These calculated values have been blurred a little, so none is exact

Silicon on the aluminum site neighboring nitrogen on the oxygen site in alpha-Al$_2$O$_3$ in R$\bar{3}$c was studied in approximate HSE06, where its transition level above valence band (+1/0) equals 2.61 eV.

Within approximate HSE06, hydrogen at an interstitial site neighboring iron on the gallium site in beta-Ga$_2$O$_3$ in C2/m is found to have a binding energy (positive if they attract) (between neutral defects) of 0.83 eV.

Y on Al's site next to a vacancy of Al in wurtzite AlN in P63mc was studied in approximate HSE06 (remark: Y_Al–v_Al can rearrange into a lower defect), where its transition level above valence band (-2/-3) equals 2.32 eV.

Within approximate HSE06, strontium on the hafnium site neighboring carbon on the oxygen site in ordered Hf$_{0.5}$Zr$_{0.5}$O$_2$ in Pc (modeled as an ordered alloy) (remark: C_O–Sr_Hf(+4) may not be converged; the host may rearrange around C_O–Sr_Hf(+2)) is found to have a transition level above valence band (+4/+2) of 2.8 eV.

Within approximate HSE06, Ga on Mg's site next to a vacancy of Mg in MgO in Fm-3m is found to have a binding energy (positive if they attract) (Ga_Mg(-1) + v_Mg(-2) → Ga_Mg–v_Mg(-3)) of -0.9 eV.

Gallium on the silicon site neighboring carbon on the oxygen site in alpha-quartz SiO$_2$ was studied in approximate HSE06 (remark: C_O–Ga_Si(+3) can rearrange into a lower defect; C_O–Ga_Si(+3) may not be converged; C_O–Ga_Si(+1) has rearranged away from the named sites; C_O–Ga_Si can rearrange into a lower defect; the host may rearrange around C_O–Ga_Si(+3)), where its transition level above valence band (+3/+1) equals 2.11 eV.

Within approximate HSE06, germanium on the silicon site neighboring aluminum on the silicon site in 4H-SiC in P6$_3$mc is found to have a binding energy (positive if they attract) (Al_Si(0) + Ge_Si(0) → Al_Si–Ge_Si(0)) of -0.31 eV.

Hydrogen at an interstitial site neighboring nitrogen on the oxygen site in ferroelectric orthorhombic HfO$_2$ was studied in approximate HSE06, where its transition level above valence band (0/-2) equals 4.63 eV.

A lanthanum vacancy neighboring hafnium on the lanthanum site in hexagonal La$_2$O$_3$ was studied in approximate HSE06, where its transition level above valence band (0/-2) equals 1.32 eV.

Germanium on the silicon site neighboring carbon on the nitrogen site in beta-Si$_3$N$_4$ was studied in approximate HSE06 (remark: some electrons of C_N–Ge_Si(-3) may be the host's own), where its transition level above valence band (-1/-3) equals 5.55 eV.

A substitutional sulfur atom neighboring a substitutional gold atom in diamond cubic Si in Fd$\bar{3}$m was studied in approximate HSE06, where its binding energy (positive if they attract) (Au_Si(-1) + S_Si(+1) → Au_Si–S_Si(0)) equals 1.63 eV.

Within approximate HSE06, C on O's site next to Ga on Zr's site in monoclinic ZrO2 in P21/c is found to have a binding energy (positive if they attract) (between neutral defects) of 4.11 eV.